Estimates from a network trained on simulations for real and hypothetical materials (not simulated directly)

Calculations on triclinic F7 Sr1 Ta1 in P-1 with ML-r²SCAN yield a ΣI_IR of 2520 km/mol.